Estimates, from a fitted model

ML-estimated forbidden gap [electronvolts]:
Sb₅BrO₇ = 2.87
InSb₂ClO₄ = 2.79
ZrGa2Ag2Se6 = 1.61
Ca0.25Cd0.75Fe2O4 = 1.87
Gd0.99Sm0.01AgS2 = 2.23
Al₀.₉₂In₀.₀₈N = 5.14
Ba₆Tb₃Ta₃Tl₂O₂₁ = 3.42
Sr0.92Mg0.08Se = 3.75
Rb₃Sb₂Cl₉ = 2.80
C₅.₉₄Ru₀.₀₆H₆ = 3.46
Ca₃As₂ = 1.56
Ca₇Fe₆O₂₁ (space group R3) = 0.69
CdSe0.24S0.76 = 2.21
RbGeAsSe4 = 1.85
Sb₀.₀₃Nb₀.₉₇O₂ = 0.60
Mo0.7W0.3O3 = 2.71
ScAsO4 = 5.57
Cs4FeAs3Se7 = 1.29
Be₃P₂ = 1.56
Ca₂.₄Ba₀.₆Cu₂Cl₂O₄ = 1.58
Bi₁.₂₃Sb₀.₇₇YO₄Cl = 2.22
Ba₃Ta₀.₆Nb₁.₄ZnO₉ = 3.80
La₀.₃Gd₀.₇SI = 2.89
Gd₂CoS₄ (space group Pnma) = 1.55
SbTbTe4 = 0.33
Cd4P3 = 0.65
MgSiSb₂ = 1.36
La₂Ga₀.₃₃AsS₄.₂₅Se₀.₇₅ = 1.98
H2Ge2O5 = 5.20
V2Co2Hf2O11 = 1.94
Cd₀.₆GeCu₂Hg₀.₄S₄ = 1.65
La₃Sm₂Ni₃O₁₁ = 2.91